Estimates for ideal, clean interfaces

Compound  Theory  Remark  Result
film of hexagonal SrPd5(0001) on cubic KBr(100)  surrogate r2SCAN+rVV10  this method failed a lab check: work of separation  interface separation energy 0.7 J/m²
film of cubic Na(110) on hexagonal ZnS(10-10) [4H polytype]  surrogate r2SCAN+rVV10  this method failed a lab check: work of separation  interface separation energy 0.8 J/m²
film of trigonal NiTe2(0001) on rhombohedral SrCN2(11-20)  surrogate r2SCAN+rVV10  this method failed a lab check: work of separation  interface separation energy 0.4 J/m²
film of hexagonal SrP(10-10) on rhombohedral CaSnF6(01-12)  surrogate r2SCAN+rVV10  -  interface separation energy 1 J/m²
film of cubic SmRh(110) on rhombohedral Y2C(10-14)  surrogate r2SCAN+rVV10  -  interface separation energy 2.2 J/m²
film of cubic BeS(100) on orthorhombic AlInN2(010) [wurtzite (10-10)]  surrogate r2SCAN+rVV10  -  interface separation energy 2.1 J/m²
film of tetragonal FePd(101) on trigonal BaMg2P2(10-11)  surrogate r2SCAN+rVV10  this method failed a lab check: work of separation  interface separation energy 1.3 J/m²
Pm-3m BaSnO3(100) on F-43m GaP(100)  surrogate r2SCAN+rVV10  -  interface separation energy 1.4 J/m²
film of cubic YPt3(110) on hexagonal PbI2(0001) [4H polytype]  surrogate r2SCAN+rVV10  this method failed a lab check: work of separation  interface separation energy 1.1 J/m²
Au(111)/ζ-Fe2N-structured V2C(111)  surrogate r2SCAN+rVV10  this method has passed no lab check, and failed one on pairs that react  work of interfacial separation per unit area 2.9 J/m²
film of cubic ZrMo2(100) on cubic HoHg(100)  surrogate r2SCAN+rVV10  -  interface separation energy 3.7 J/m²
film of SnSe(111) (Cmcm) on rhombohedral Bi2Te2S(0001)  surrogate r2SCAN+rVV10  -  interface separation energy 0.3 J/m²
P-4m2 Ga2AsP(100) [zincblende (110)] on C2/m Sc2Si2O7(010)  surrogate r2SCAN+rVV10  -  interface separation energy 0.5 J/m²
Ba(110)/rock salt-structured TaC(001)  surrogate r2SCAN+rVV10  this method has passed no lab check, and failed one on pairs that react  work of interfacial separation per unit area 1.4 J/m²
film of cubic Li(111) on cubic BeS(110)  surrogate r2SCAN+rVV10  this method failed a lab check: work of separation  interface separation energy 0.6 J/m²
film of cubic K3OI(110) on rhombohedral GaF3(01-12)  surrogate r2SCAN+rVV10  -  interface separation energy 0.6 J/m²
P6422 TaSi2(10-11) on R-3 CaMgC2O6(10-14)  surrogate r2SCAN+rVV10  this method failed a lab check: work of separation  interface separation energy 0.6 J/m²
Fm-3m Rh(111) on Fm-3m Al(111)  surrogate r2SCAN+rVV10  -  interface separation energy 4.9 J/m²
film of cubic YH2(111) on hexagonal Sr(10-10)  surrogate r2SCAN+rVV10  -  interface separation energy 0.8 J/m²
Hf(0001)/TaN-ended ε-Fe2N-structured Ta2N(11−21)  surrogate r2SCAN+rVV10  this method has passed no lab check, and failed one on pairs that react  work of interfacial separation per unit area 4.6 J/m²
Mg(0001)/rhombohedral trifluoride-structured AlF3(01−12)  surrogate r2SCAN+rVV10  this method failed a lab check: a work of adhesion's change between two substrates  work of interfacial separation per unit area 0.5 J/m²
Pm-3m MgAg(111) on P63/mmc Pt2B(0001)  surrogate r2SCAN+rVV10  -  interface separation energy 3.1 J/m²
film of hexagonal TaB2(10-12) on tetragonal MnGa(001)  surrogate r2SCAN+rVV10  -  interface separation energy 4.5 J/m²
film of triclinic Nb2Se9(001) on orthorhombic CaZrO3(010)  surrogate r2SCAN+rVV10  -  interface separation energy 0.6 J/m²